# Properties predicted by machine learning for known or invented materials

## amorphous 77La2O3·14.2TeO2·8.8ZrO2
ML-DFT-r2SCAN results
remark: a learned potential made the glass
static k value: 25.5

## amorphous Zn73Ba21Si6 oxynitride with 50% N
ML-DFT-r2SCAN results
remark: a learned potential made the glass
static k value: 14.8